According to ML-r2SCAN+rVV10 with HSE06 band edges, an orthorhombic MgTe2O5 (110)/cubic cadmium telluride (100) stack has a VBM of MgTe2O5 relative to CdTe of -1.23 eV. According to ML-r2SCAN+rVV10 with HSE06 band edges, a cubic yttrium nitride (100)/cubic cadmium telluride (110) stack has a VBM of YN relative to CdTe of 0.09 eV. According to ML-r2SCAN+rVV10 with HSE06 band edges, a 4H silicon carbide (10-10)/tetragonal Zr3GeO8 (001) stack has a VBM of SiC relative to Zr3GeO8 of 2.69 eV. According to ML-r2SCAN+rVV10 with HSE06 band edges, a wurtz-stannite copper zinc silicon sulfide (110)/cubic germanium telluride (100) stack, coincidence cell 2 has a VBM of Cu2ZnSiS4 relative to GeTe of -0.94 eV. According to ML-r2SCAN+rVV10 with HSE06 band edges, an orthorhombic lanthanum gallate (100)/cubic calcium oxide (100) stack has a VBM of LaGaO3 relative to CaO of -1.30 eV. At the ML-r2SCAN+rVV10 with HSE06 band edges level, a tetragonal CZTSe (100)/olivine-type beryllium aluminate (010) stack shows a VBM of Cu2ZnSnSe4 relative to BeAl2O4 of 3.61 eV. According to ML-r2SCAN+rVV10 with HSE06 band edges, a monoclinic arsenic telluride (201)/monoclinic bismuth vanadate (010) stack has a VBM of As2Te3 relative to BiVO4 of 2.41 eV. According to ML-r2SCAN+rVV10 with HSE06 band edges, P-3m1 SrMg2Sb2(10-11) on R-3m SrNiF6(11-20) has a VBM of SrMg2Sb2 relative to SrNiF6 of 3.38 eV.